# Output of a DFT surrogate

[ML-r²SCAN] Hf3Cu (space group Pnma, no. 62): ρλ along the worst axis = 30.8 ×10⁻¹⁶ Ω m²
[ML-r²SCAN] Zr3Sc4Ag6Sb5 (space group P321, no. 150): ρλ along the worst axis = 63 ×10⁻¹⁶ Ω m²
[ML-r²SCAN] Ca2Pd6AlB (space group R-3m): ρλ along the worst axis = 21.3 ×10⁻¹⁶ Ω m²
[ML-r²SCAN] Cr2Rh2Al7 (space group C2/m, no. 12): ρλ along the worst axis = 63 ×10⁻¹⁶ Ω m²
[ML-r²SCAN] FeAuSb4 (space group P2/m, no. 10): ρλ along the worst axis = 45.2 ×10⁻¹⁶ Ω m²
[ML-r²SCAN] Sr2PtAg (space group P2_1/m, no. 11): ρλ along the worst axis = 33.0 ×10⁻¹⁶ Ω m²
[ML-r²SCAN] Ca2Pd3ZnY4 (space group P-4m2, no. 115): ρλ along the worst axis = 28.3 ×10⁻¹⁶ Ω m²
[ML-r²SCAN] MnRh3Zn2 (space group Cmmm, no. 65): ρλ along the worst axis = 18.1 ×10⁻¹⁶ Ω m²
[ML-r²SCAN] MgSr2Zn6 (space group P6/mmm): ρλ along the worst axis = 14.7 ×10⁻¹⁶ Ω m²
[ML-r²SCAN] CaPt2Zn2 (space group P4/nmm, no. 129): ρλ along the worst axis = 27.3 ×10⁻¹⁶ Ω m²
[ML-r²SCAN] La6SeO2N3 (space group C2/m, no. 12): ρλ along the worst axis = 28.7 ×10⁻¹⁶ Ω m²
[ML-r²SCAN] Y8Mg3Al16Pd9 (space group Pna2_1, no. 33): ρλ along the worst axis = 82 ×10⁻¹⁶ Ω m²